compound, space group, method, resistivity times mean free path along best axis [×10⁻¹⁶ Ω m²]
Pd3Sn2As, Cmc21, ML-r²SCAN, 17.8